However they are worded, all statements below give machine-learned estimates of the named method's results, not calculations or measurements. Some random noise has been added.

Question: For aluminum(111) in contact with Ti-terminated titanium diboride (0001) across an interface containing oxygen at 10.8 atoms per nm² (remark: not checked against measurements), what is the relaxed separation work in ML-predicted DFT (r2SCAN)? Answer: about 1.70 J m-2.
If ML-predicted hybrid DFT (HSE06) is used for the complex formed by the hafnium interstitial and the niobium interstitial (Hf_i–Nb_i) in zinc-blende ZnSe, the resulting pairing energy for neutral defects (positive if bound) is 1.76 eV.
Applied to one sulfur atom adsorbed on the sheet with oxygen substituting for Se as its nearest neighbour in ML molybdenum diselenide, ML-predicted hybrid DFT (HSE06) gives the association energy (energy released on pairing, with all species neutral) as -0.2 eV.
In the ML-predicted hybrid DFT (HSE06) description of diamond-cubic Ge (Fd-3m) containing gold at an interstitial site attached to a vacant site bordered by three N in substitutional positions (remark: all defects neutral), the stepwise interstitial binding energy is about 3.3 eV.
The entry for a substitutional magnesium atom located at the silicon(100)/Cu₂As boundary (remark: an idealized interface) records the ML-predicted DFT (r2SCAN) minimum segregation energy (interface minus semiconductor interior, at the most favourable site) as about -2.0 eV.
ML-predicted r2SCAN+rVV10 | the interface between indium(101) and lithium fluoride (001) containing 9.0e14 phosphorus atoms per square centimetre (remark: this method failed a lab check: a work of adhesion's change between two substrates) | separation energy per unit area (after relaxation, impurity kept on the side that minimizes the energy) | 0.3 J m-2
If ML-predicted hybrid DFT (HSE06) is used for a Cr–Cu defect pair (Cr_Ge–Cuᵢ) in α-Ge, the resulting E_bind (> 0 is attractive) for neutral pair from neutral constituents is 1.8 eV.
As for a molybdenum–vacancy defect pair (Mo(In)–V(O)) in bixbyite In2O3, the binding energy (positive if they attract) (between neutral defects) with ML-predicted hybrid DFT (HSE06) comes out at -0.7 eV.
The ML-predicted r2SCAN+rVV10 value of the relaxed work of separation (cost per unit area of detaching the film, with the impurity on the more favourable face) for cobalt aluminide (110)/Hf-terminated hafnium diboride (0001) with 9.4 atoms of nitrogen per square nanometre between film and substrate (remark: this method has passed no lab check, and failed one on pairs that react) is about 2.9 J m-2.
In the ML-predicted DFT (r2SCAN) description of one carbon atom in place of a host Si atom at an interface site in the tungsten diboride/silicon(111) stack (remark: an idealized interface), the segregation energy (energy change on moving the dopant from inside the semiconductor to its most stable interface site) is about -1.02 eV.
Estimated bulk-to-interface transfer energy (dopant energy at the best interface site minus that in the semiconductor) for antimony occupying one Si site at the junction of TiGa₃ (relaxed from COD 1533859) and silicon(100) (remark: an idealized interface) (ML-predicted DFT (r2SCAN)): -0.5 eV.
The table lists the ML-predicted hybrid DFT (HSE06) E$_{bind}$ for neutral pair from neutral constituents (> 0 is attractive) for Ba on Ge's site next to interstitial Mn in zinc-blende SiGe (F-43m, an ordered alloy) as 2.4 eV.
The short answer is that the ML-predicted hybrid DFT (HSE06) E_bind (positive means attraction) for neutral pair from neutral constituents for La on Zn's site next to P on O's site in wurtzite ZnO (P63mc) is 0.6 eV.
Based on ML-predicted r2SCAN+rVV10, the relaxed work of separation (cost per unit area of detaching the film, with the impurity on the more favourable face) for the titanium nitride (001)-on-nickel germanide (111) interface carrying 0.56 ML of boron (remark: this method has passed no lab check, and failed one on pairs that react) is estimated at 1.7 J m-2.
Going by ML-predicted DFT (r2SCAN), the work of separation after relaxation for the copper(001)/C-terminated tungsten carbide (0001) boundary decorated with 4.9e14 hydrogen atoms per square centimetre (remark: not checked against measurements) should be 2.7 J m-2.
Turning to indium at a site normally held by Si in the interfacial region of vanadium digermanide/silicon(111) (remark: an idealized interface), the ML-predicted DFT (r2SCAN) segregation energy (energy change on moving the dopant from inside the semiconductor to its most stable interface site) amounts to about -1.3 eV.
Our ML-predicted r2SCAN+rVV10 estimate of the relaxed separation energy per unit area for the bismuth(0001)/MoN-terminated molybdenum mononitride (112̄0) interface after the addition of 4.5 atoms of fluorine per square nanometre (remark: this method has passed no lab check, and failed one on pairs that react) is 0.50 J m-2.
